Surrogate-model predictions

tetragonal TaMoN (001) on cubic ScS (100) | estimated r²SCAN+rVV10 | work of separation 1.03 J/m²